(101) Zn surface in P43212, tetragonal by ML-r2SCAN meta-GGA => γ_surf 0.67 J m⁻²
H5ErMo4O16 in I41/a, tetragonal by ML-r2SCAN meta-GGA => CBM effective mass 5.4 m_0
ScCdCoRu in F-43m, cubic by ML-r2SCAN meta-GGA => ΔHf -0.06 eV/atom
hexagonal cobalt(10-11)/γ-AgI(100), lattice match 2 by ML-r²SCAN+rVV10 with HSE06 band edges (remark: this method failed a lab check) => Schottky barrier height for electrons 1.19 eV
Sc2SnO in P3121 by ML-r2SCAN meta-GGA => Drude plasma frequency calculated with r2SCAN 1.51 eV
Na2Al(CO3)(PO4) in P21/m, monoclinic by ML-r2SCAN meta-GGA => mh* 14.9 m_0
Ge-Se-Te-Si-Sb glass (29 at.% Se, 15 at.% Te, 6 at.% Si and 4 at.% Sb, balance Ge) by an ML model of a learned potential => density ρ 4.75 g/cm3
C20H14CdTe in P-1, triclinic by ML-r²SCAN+rVV10 => mh* 5.2 m_0
Lu11Y5O24 in P1, triclinic by ML-r2SCAN meta-GGA => mh* 5.7 m_0
GaP0.5As0.5/Al0.875In0.125As heterojunction, strained to InP (001) by ML-HSE06+SOC (remark: this method failed a lab check) => Ev(GaAs0.5P0.5) - Ev(In0.125Al0.875As) 0.43 eV
rhombohedral Bi3Se4(0001) on a cubic magnesium selenide (100) substrate by ML-r²SCAN+rVV10 (remark: this method failed a lab check) => work per unit area to separate the interface into two free surfaces 0.30 J m⁻²
Na4GeO4 in P-1, triclinic, Dy substitutional on Ge by ML-r²SCAN with HSE06 band edges (remark: further charges may be stable; 4f levels left out) => charge-state transition level (0/-) referenced to the VBM 2.33 eV
Ta(110) on Mg-ended KMgF3(001) (cubic perovskite structure) by ML-r²SCAN+rVV10 with HSE06 band edges => Schottky barrier height for electrons 3.54 eV
Cs2Li2HfS4 in P42/mcm, tetragonal by ML-r²SCAN+rVV10 => modulus of rigidity 13.8 GPa
rhombohedral RbYS2(10-11) on top of rhombohedral barium hexafluorogermanate (10-10) by ML-r²SCAN+rVV10 with HSE06 band edges => Ev(RbYS2) - Ev(BaGeF6) 5.38 eV
AgOs on amorphous Al2O3 by ML-r2SCAN meta-GGA (remark: a learned potential made the glass; this method failed a lab check) => EWF 4.08 eV
Ba2Au2SnP in P-6m2, hexagonal by ML-r2SCAN meta-GGA => estimated band gap 0.00 eV
non-crystalline Co-Ni-Y (32 at.% Ni and 19 at.% Y, balance Co) by ML-r2SCAN meta-GGA (remark: a learned potential made the glass; the modulus is about 15% above a fully relaxed glass's) => E 99 GPa
(Ti0.53Hf0.47)O2 glass by ML-r²SCAN+rVV10 (remark: a learned potential made the glass) => formation energy -3.51 eV/atom
non-crystalline Zr-Ni-Ta (16 at.% Ni and 12 at.% Ta, balance Zr) by ML-r2SCAN meta-GGA (remark: a learned potential made the glass; the modulus is about 15% above a fully relaxed glass's) => E 72 GPa
C2/c Y2SiO5(10-1) on Cc Cu2SnS3(010) by ML-r²SCAN+rVV10 (remark: this method failed a lab check) => work per unit area to separate the interface into two free surfaces 0.92 J m⁻²
TlScO3 in Pnma, orthorhombic by ML-HSE06 hybrid DFT => estimated band gap 2.53 eV
Y0.5Bi0.5ScO3/KTaO3 on Ba0.5Pb0.5SnO3(001) by an ML model of a dielectric-dependent hybrid+SOC (remark: this method failed a lab check) => Ev(Y0.5Bi0.5ScO3) - Ev(KTaO3) 0.55 eV
Y2O3 in Pbcn, Zr on Y's site, in the growth that favours it most by ML-r²SCAN with HSE06 band edges (remark: further charges may be stable) => defect formation enthalpy with the Fermi energy at midgap -1.20 eV
rhombohedral PdCoO2(0001) on a cubic lead selenide (110) substrate by ML-r²SCAN+rVV10 (remark: this method failed a lab check) => work per unit area to separate the interface into two free surfaces 2.62 J m⁻²
GeTiON glass (31.9 at.% Ge, 3.9 at.% Ti, 49.4 at.% O and 14.8 at.% N) by ML-r2SCAN meta-GGA (remark: a learned potential made the glass) => formation energy -1.79 eV/atom
TiN(001) on B-ended MgB2(10−14) (aluminium diboride structure) by ML-r²SCAN+rVV10 (remark: this method failed a lab check) => reversible work per unit area to separate the interface into two free surfaces 1.52 J m⁻²
TaNb2Sn in P4/nmm, tetragonal by ML-r2SCAN meta-GGA => plasma frequency 3.79 eV
amorphous As6Ga8Si4S82 by ML-r²SCAN+D3 (remark: a learned potential made the glass) => estimated band gap excluding tail states 1.95 eV
Se-As glass (42 at.% As, balance Se) by ML-r²SCAN+rVV10 (remark: a learned potential made the glass) => density ρ 4.42 g/cm3
ZrMo2O8 in P-31c, trigonal by ML-r²SCAN+rVV10 => CBM effective mass 1.03 m_0
NbSi gate electrode on amorphous hafnium oxide by ML-r2SCAN meta-GGA (remark: a learned potential made the glass) => unrelaxed W_sep 1.71 J m⁻²